Rough figures, taken from calculations and perturbed at random.

The approximate r2SCAN+rVV10 with HSE06 band edges value of the hole barrier from the lower sheet into the upper for ZrSSe on HfSe2 (remark: this method failed a lab check: barrier for holes) is about 0.50 eV.
The hole barrier from the first layer into the second for AgNbO3/BiScO3 on BiScO3(001), according to approximate dielectric-dependent hybrid + SOC, is about 0.19 eV.
Using approximate r²SCAN, we find that the upper bound on the migration barrier (in all three dimensions) for migration of the Pt<sub>Ti</sub>–V<sub>Ti</sub> pair in TiSi<sub>2</sub> (Fddd, C54) is about 4.3 eV.
Modelling P substituting for As at the Al<sub>0.5</sub>Ga<sub>0.5</sub>As/GaAs(001) heterointerface (1.56×10¹⁴ per cm²) with approximate HSE06, one finds that the shift of the band offsets (Al0.5Ga0.5As less GaAs) is about -0.01 eV.
What does approximate HSE06 give for the binding energy (positive if they attract) (C_Ga(+1) + C_Ga(+2) → C_Ga–C_Ga(+3)) of a defect pair of a carbon substitutional on gallium and a carbon substitutional on gallium (C<sub>Ga</sub>–C<sub>Ga</sub>) in wurtzite GaN (P6<sub>3</sub>mc)? about 0.96 eV.
For the 3C-SiC(110)–IrSn interface (remark: this method failed its lab check), the electron barrier expected from approximate r2SCAN with HSE06 band edges is 0.66 eV.
For Zr migration by the interstitial mechanism in BN (F-43m, zinc-blende, charge +4) (remark: In r2SCAN a form with the displaced host atom further from the guest, or the host further rearranged, lies up to 0.6 eV below the lowest compact form), we find the approximate HSE06 migration barrier (in all three dimensions) to be 3.52 eV.
The approximate r2SCAN+rVV10 with HSE06 band edges value of the valence offset (film less substrate) for trigonal HfS<sub>2</sub>(0001) covered by rhombohedral double perovskite Ba<sub>2</sub>BiSbO<sub>6</sub>(0001) is about 1.5 eV.
Entry for interstitial aluminum diffusion in ZrSiO<sub>4</sub> (I4<sub>1</sub>/amd, zircon-type, 3+ charge state): approximate r²SCAN upper bound on the migration barrier (in all three dimensions) = about 2.2 eV.
The table lists the approximate HSE06 metastable transition level above valence band (-1/-2) for a defect pair of fluorine at an interstitial site and a fluorine substitutional on oxygen (F<sub>i</sub>–F<sub>O</sub>) in low quartz (SiO<sub>2</sub>) as about 6.44 eV.
